These calculated values have been blurred a little, so none is exact.

For barium substituting for hafnium next to magnesium substituting for hafnium (Ba$_{Hf}$–Mg$_{Hf}$) in baddeleyite-type hafnium(IV) oxide, approximate HSE gives the metastable transition level (-3/-4) above E$_{v}$ as 2.20 eV.
Within the approximate HSE approximation, the binding energy E$_{b}$ (neutral defects, positive means attraction) for a substitutional gallium dopant next to a sodium interstitial defect (Ga$_{Si}$–Na$_{i}$) in diamond cubic elemental silicon (Fd$\bar{3}$m, no. 227) takes the value 1.83 eV.
For tellurium substituting for arsenic next to the gallium vacancy (Te$_{As}$–V$_{Ga}$) in zinc-blende gallium monoarsenide, the double acceptor level (-1/-2) above E$_{v}$ expected from approximate r²SCAN is 0.45 eV.
When F on O's site next to Ga on Zr's site in monoclinic ZrO2 (P21/c) is treated with approximate HSE, the metastable double acceptor level (-1/-2) above E$_{v}$ is about 4.67 eV.
At the approximate r2SCAN+rVV10 with HSE06 band edges level, the conduction band discontinuity ΔE$_{c}$ (positive if higher in TiNBr) for a TiNBr/MoSeS van der Waals heterostructure is about -0.80 eV.
The value we adopt for the approximate r²SCAN lowest energy found relative to the nearest-neighbour configuration for defects 3.23 Å apart in charge state +1 of cadmium substituting for gallium next to fluorine substituting for nitrogen (Cd$_{Ga}$–F$_{N}$) in hexagonal gallium mononitride is about 0.65 eV.
Approximate HSE | scandium substituting for hafnium next to a hydrogen interstitial defect (Sc$_{Hf}$–H$_{i}$) in orthorhombic hafnium(IV) oxide (HfO$_{2}$) (Pca2$_{1}$, no. 29) | binding energy E$_{b}$ ((Sc$_{Hf}$-H$_{i}$) (q = 0) from Sc$_{Hf}$ (q = -1) + H$_{i}$ (q = +1), positive means attraction) | about 0.4 eV
Turning to interstitial oxygen next to interstitial oxygen (O$_{i}$–O$_{i}$) in orthorhombic hafnium(IV) oxide (HfO$_{2}$) (Pca2$_{1}$, no. 29), the approximate HSE metastable double acceptor level (-1/-2) below E$_{c}$ amounts to about 4.70 eV.
Approximate HSE | O on N's site next to S on N's site in wurtzite GaN (P63mc) | metastable donor level (+1/0) above E$_{v}$ | 3.3 eV
With approximate HSE06+SOC, the segregation energy E$_{seg}$ from the bulk for P_Si in the film at the a-Y$_{0.33}$Si$_{0.67}$/Si interface (sample 4, site 3, neighbors: 3 Y, 3 Si) is -1.07 eV.
At the approximate r2SCAN+rVV10 with HSE06 band edges level, the valence band discontinuity ΔE$_{v}$ (positive if higher in ZrNBr) for a PbO/ZrNBr van der Waals heterostructure (remark: this method failed a lab check: barrier for holes) is -1.6 eV.
